Output of a DFT surrogate for materials that may not exist (not first-principles results).

Formula & Symmetry & Functional & Remark & Result \\
\hline
HoScOs & Imm2, no. 44 & ML-DFT (PBEsol) & 4f moments left out & energy change from FM to the most stable non-FM ordering 1 meV per magnetic atom \\
ScZr5Pd6 & Cmmm, no. 65 & ML-r2SCAN meta-GGA & - & energy of the lowest plasmon mode 11.4 eV \\